# Approximate values from a learned model for materials that may not exist (not simulated directly)

We ran ML-r2SCAN+rVV10 on the hexagonal ScIn<sub>3</sub>P<sub>4</sub> (10-10) surface (space group P6<sub>3</sub>mc) and found that its surface formation energy is 0.77 J m-2.
We ran ML-r2SCAN+U on rhombohedral Cd<sub>2</sub>Co<sub>9</sub>O<sub>14</sub> (space group R-3) and found that its hole effective mass is 6.9 mₑ.
We ran ML-r2SCAN+rVV10 on Nb<sub>4</sub>AlC<sub>3</sub>(0001) [P6<sub>3</sub>/mmc] on a LaOF(100) [P4/nmm] substrate (remark: this method failed a lab check) and found that its work of separation is 1.17 J m-2.
When trigonal GeAsTe<sub>3</sub> (space group P-31m) is calculated with ML-r2SCAN+rVV10, the hole effective mass is 0.38 mₑ.
We ran ML-r2SCAN+rVV10 on C10H12Br2O2 (space group P-1) and found that its electron effective mass m* is 4.1 mₑ.
When the rhombohedral YMg<sub>2</sub>Pd<sub>4</sub>In (0001) surface (space group R-3m) is calculated with ML-r2SCAN, the workfunction is 4.14 eV.
When amorphous La56Se41Ti3 oxynitride with 17% N is calculated with ML-r2SCAN (remark: a learned potential made the glass), the predicted band gap including tail states is 2.82 eV.
When tetragonal AgFeSnO<sub>4</sub> (space group I-4) is calculated with ML-r2SCAN+U, the ΔH<sub>f</sub> is -1.32 eV/atom.
When the a-Al<sub>0.5</sub>B<sub>0.5</sub>O<sub>1.29</sub>N<sub>0.14</sub>/4H-SiC heterojunction is calculated with ML-r2SCAN with hybrid band edges (remark: a learned potential made the glass; this method failed a lab check), the CBO (Al<sub>0.5</sub>B<sub>0.5</sub>O<sub>1.29</sub>N<sub>0.14</sub> − 4H-SiC) is 1.90 eV.
We ran ML-r2SCAN on a learned potential's paths on vanadium vacancy (Va<sub>V</sub>) diffusion in cubic V<sub>3</sub>Ag (space group Pm-3n) (path: the easiest) and found that its diffusion barrier is 0.72 eV.
We ran ML-r2SCAN on orthorhombic Hf<sub>3</sub>Sc<sub>8</sub>VN<sub>10</sub> (space group Pmc2<sub>1</sub>) and found that its ΔH<sub>f</sub> is -1.96 eV/atom.
When the InP–In<sub>0.4375</sub>Ga<sub>0.5625</sub>As<sub>0.75</sub>Sb<sub>0.25</sub> heterointerface (substrate: InP(001)) is calculated with ML-HSE06 + SOC (remark: this method failed a lab check), the CBO (In<sub>0.4375</sub>Ga<sub>0.5625</sub>As<sub>0.75</sub>Sb<sub>0.25</sub> − InP) is -0.20 eV.